compound, space group, case, functional, remark, result
Rb2K2RuO4, C2/m, -, ML-GW (G0W0@r²SCAN), -, predicted band-gap energy 2.38 eV
monoclinic rubidium tungsten sulfide Rb4WS5, P2_1/m, -, ML-r2SCAN, -, direction-averaged phonon thermal conductivity of the isotopically pure crystal at 300 K from the Boltzmann transport equation with r2SCAN 0.43 W/(m K)
a-B0.45La0.3Si0.25O1.625, -, -, ML-r²SCAN with HSE06's shift, a learned potential made the glass; this method failed a lab check, predicted optical gap E_opt from Tauc extrapolation 6.55 eV
tetragonal Lu4Cu5Ni2GeO14, I4/mmm, -, ML-r²SCAN+U, -, ωp 1.30 eV
Al, Fm-3m, dilute Ag solute, ML-r2SCAN, -, enthalpy of solution from the pure element 0.21 eV
monoclinic (CH4)2SnF4, P2_1/c, -, ML-r²SCAN+rVV10, -, E_form -1.07 eV atom⁻¹
tetragonal magnesium niobium oxide MgNb2O6, P4_2/mnm, "(110)-oriented surface, from the bulk band edges", ML-HSE06, -, ionization potential 8.32 eV
hexagonal Gd-Be-Sn-Ru compound GdBe2Sn12Ru12, P-6m2, (0001)-oriented surface, ML-RPBE, -, ΔE_ads(CO) at the RPBE level -1.75 eV
a-Al0.96Ta0.04O1.54, -, -, ML-r²SCAN with HSE06's shift, a learned potential made the glass; this method failed a lab check, predicted optical gap E_opt from Tauc extrapolation 5.54 eV
monoclinic indium gallium antimonide InGa2Sb3, Cc, "Cu(i), in the growth that favours it most", ML-r²SCAN+rVV10 with HSE06 band edges, further charges may be stable, defect formation energy E^f for a mid-gap Fermi level 1.26 eV
monoclinic gallium chromium telluride Ga3CrTe6, C2/m, "Ga(i), in the growth that favours it most", ML-r²SCAN+rVV10 with HSE06 band edges, further charges may be stable, defect formation energy E^f for a mid-gap Fermi level 1.10 eV
a-Ge0.16Si0.07Te0.21Se0.56, -, -, ML-r²SCAN+D3, a learned potential made the glass, formation energy per atom (ΔEf) -0.14 eV atom⁻¹